| formula | space group | method | remark | highest zone-center phonon frequency [cm-1] |
|---|---|---|---|---|
| Ca4TiSn3Ge4O20 | No. 2 | ML-PBE0 | without LO-TO splitting | 857 |
| CsMnO3Cl | No. 11 | ML-DFT (r2SCAN) | without LO-TO splitting | 1036 |
| Ba3MgIn2O9 | No. 194 | ML-DFT (r2SCAN) | without LO-TO splitting | 757 |
| Cs9Na3Ge4C8 | No. 119 | ML-DFT (r2SCAN) | without LO-TO splitting | 1729 |
| Cs4Rb2Ba6Te9 | R-3m | ML-DFT (r2SCAN) | without LO-TO splitting | 124 |
| HgMgAsBr | No. 15 | ML-r2SCAN+rVV10 | without LO-TO splitting | 327 |
| Sr3Ca4Zn2Sb3N3 | No. 11 | ML-DFT (r2SCAN) | without LO-TO splitting | 593 |
| CsYSc4O8 | No. 33 | ML-DFT (r2SCAN) | without LO-TO splitting | 700 |
| FrMnF4·2H2O | No. 15 | ML-r2SCAN+U | without LO-TO splitting | 3677 |
| HfTi2O6 | No. 15 | ML-DFT (r2SCAN) | without LO-TO splitting | 830 |
| Pb3(SeO3)2I2 | C2/c | ML-DFT (r2SCAN) | without LO-TO splitting | 809 |
| LiDyO2 | Pnma | ML-DFT (r2SCAN) | without LO-TO splitting | 680 |
| Cs5Ge2S4Cl9 | Immm | ML-r2SCAN+rVV10 | without LO-TO splitting | 539 |
| PbSeO3 | No. 76 | ML-DFT (r2SCAN) | without LO-TO splitting | 802 |
| Sr2ScHO3 | No. 129 | ML-r2SCANh | without LO-TO splitting | 1054 |
| IrAs3 | No. 204 | ML-DFT (r2SCAN) | without LO-TO splitting | 292 |
| YMo2SbO9 | No. 15 | ML-DFT (r2SCAN) | without LO-TO splitting | 984 |
| Na4CaSi2Se6 | C2 | ML-DFT (r2SCAN) | without LO-TO splitting | 494 |
| Sr2Nb2O7 | Cmcm | ML-r2SCANh | without LO-TO splitting | 882 |
| HfP4H3F13 | No. 180 | ML-r2SCAN+rVV10 | without LO-TO splitting | 2423 |
| La(SeO3)F | No. 2 | ML-DFT (r2SCAN) | without LO-TO splitting | 841 |
| Na2Sb(SO4)F3 | No. 64 | ML-DFT (r2SCAN) | without LO-TO splitting | 1173 |
| MnB2S4O16 | No. 14 | ML-r2SCAN+U | without LO-TO splitting | 1436 |
| SbOF3 | No. 19 | ML-DFT (r2SCAN) | without LO-TO splitting | 851 |